* Hf3Zr3PaPt2 [I4/mmm]: ML-r2SCAN E_f -0.52 eV atom⁻¹
* NaTiBr2F2 [C2/c]: ML-r2SCAN+U E_f -2.54 eV atom⁻¹
* V3Cs4O10 [I4/mmm]: ML-r2SCAN E_f -2.39 eV atom⁻¹
* RhYbGe3 [Cmmm]: ML-r2SCAN+rVV10 E_f -0.61 eV atom⁻¹
* ZnZr3Mg [Cmcm]: ML-r2SCAN E_f -0.09 eV atom⁻¹
* W2Ba2I5 [P21/c]: ML-HSE06+D3 E_f -1.09 eV atom⁻¹
* ordered W0.5Mo0.5O3 [R-3]: ML-r2SCAN+U E_f -2.01 eV atom⁻¹
* RhPtO2 [R-3m]: ML-r2SCAN E_f -0.64 eV atom⁻¹
* Ag2V3MnS2O6 [P3]: ML-r2SCAN+rVV10 E_f -1.82 eV atom⁻¹
* YSr4AsSe4 [P21]: ML-r2SCAN+rVV10 E_f -2.21 eV atom⁻¹
* La2InSb6Pt3 [P-4m2]: ML-r2SCAN+rVV10 E_f -0.79 eV atom⁻¹
* Be2LiPCl2 [P21/m]: ML-r2SCAN E_f -1.27 eV atom⁻¹
* TbZnGeH [P4/nmm]: ML-r2SCAN E_f -0.65 eV atom⁻¹
* Sc3GdO6 [P2/m]: ML-r2SCAN E_f -3.79 eV atom⁻¹
* Cu9Si16Ni3Ir3Pd [Pm]: ML-r2SCAN E_f -0.28 eV atom⁻¹
* In4Y2La5 [P2/m]: ML-r2SCAN E_f -0.44 eV atom⁻¹
* Cu2IrGa [P4/mmm]: ML-r2SCAN E_f -0.20 eV atom⁻¹
* Y3La2N4 [Pmmm]: ML-r2SCAN E_f -1.54 eV atom⁻¹
* Sn24Ca2Pd27Sb4 [Pm]: ML-r2SCAN E_f -0.50 eV atom⁻¹
* InBSeS [P-1]: ML-r2SCAN E_f -0.42 eV atom⁻¹
* PdBa3As [P21/c]: ML-r2SCAN+rVV10 E_f -0.86 eV atom⁻¹
* CsAsCl4 [P21]: ML-HSEsol E_f -1.27 eV atom⁻¹
* Mo2Sr3O7 [Cc]: ML-r2SCAN+U+rVV10 E_f -2.73 eV atom⁻¹
* Ir6Ga2B [I4/m]: ML-r2SCAN+rVV10 E_f -0.21 eV atom⁻¹
* Dy3Ga5O12 [Ia-3d]: ML-r2SCAN E_f -2.84 eV atom⁻¹
* MgMn2Si4O12 [P-1]: ML-r2SCAN+U E_f -2.77 eV atom⁻¹
* Ca3InAl [Immm]: ML-r2SCAN E_f -0.32 eV atom⁻¹
* AuSi5 [Cmc21]: ML-HSE06+D3 E_f 0.08 eV atom⁻¹
* Zr4Sc8Cs3O8Cl8 [P321]: ML-r2SCAN+rVV10 E_f -2.61 eV atom⁻¹
* ZrSc2Ni4P4Ru [R-3m]: ML-r2SCAN E_f -1.07 eV atom⁻¹
* Ir2Cu3La3Ca6 [P-3m1]: ML-r2SCAN E_f -0.25 eV atom⁻¹
* Al2Sr3P4 [Pnnm]: ML-r2SCAN+rVV10 E_f -1.17 eV atom⁻¹